* In₁₀CuAgTe₁₆ in No. 4: ML-r²SCAN shifted to the HSE06 gap + spin-orbit coupling predicted onset above band gap 0.14 eV